Estimates, from a fitted model

For each compound: ML-estimated volume per atom [Å³]; ML-estimated Debye θ [K]; ML-estimated bulk modulus K [GPa]; ML-estimated shear modulus G [GPa]; ML-estimated Young's modulus [GPa]
SmSi2Cu2 (I4/mmm, #139) | 16.07, 421, 110, 73, 181
SrGd$_{2}$CaO$_{5}$ | 14.93, 393, 110, 64, 155
Cs3In2Br11 | 35.9, 112, 10, 5.5, 13.8
Eu$_{2}$Si$_{5}$Au$_{3}$ | 19.16, 259, 90, 45.3, 117
Ga4Ni3LaLiSe11 | 22.4, 236, 50, 23.9, 62
P2Au | 18.55, 284, 90, 41.3, 108
YbTa2NO5 | 11.72, 409, 200, 93, 241
Ni$_{3}$DyGdSr | 21.5, 214, 58, 24.9, 65